Estimates, from a fitted model

# ML-estimated energy gap [eV]; ML-estimated formation enthalpy [eV/atom]; ML-estimated Debye temperature [K]
YSBO2: 4.1 -2.82 320
Pb0.65Sn0.35S (lead tin sulfide): 0.76 -0.51 200
AgCd1.6Fe0.4AlSe4: 1.9 -0.67 200
Cs2IrO3 (cesium iridium oxide): 0.69 -1.33 180
K2SrNb6Br18: 1.0 -1.37 150
KEu5Zn4Te12 (potassium europium zinc telluride): 1.0 -1.22 160
ZrS1.94Se0.06 (P-3m1): 1.8 -1.76 280
EuPSe4Ag: 2.0 -0.83 170
Nb2Cs3AsS11: 2.0 -0.95 180
Ba6BiY3O12 (barium bismuth yttrium oxide): 3.4 -3.07 320
YZnSeO: 2.8 -2.34 290
Dy5.5Pr0.5MgSi2Se14: 2.0 -1.65 240
Al0.86Mn0.14N (aluminum manganese nitride): 4.9 -1.50 800
GdV2BiS0.4O7.6: 2.2 -2.52 350
Ca2FeNbS6 (calcium iron niobium sulfide): 1.0 -1.48 320
Sn0.08Si0.92O2: 6.9 -3.02 550
Te0.8Ir0.2O2: 2.3 -1.05 270
LaHSe: 2.2 -1.69 310
Ca3S8O25: 7.0 -1.87 280
Cs3In1.9Bi0.1Cl9 (cesium indium bismuth chloride): 4.1 -1.82 150
BaGa3.9Al0.1Se7 (barium gallium aluminum selenide) (Pc): 2.8 -1.08 220
H2Ca2Ti2Si2N6: 2.5 -1.26 610
SrTi3Co4O13 (strontium titanium cobalt oxide): 1.3 -2.37 610
Ba3YbTa3O12 (barium ytterbium tantalum oxide): 3.8 -3.42 360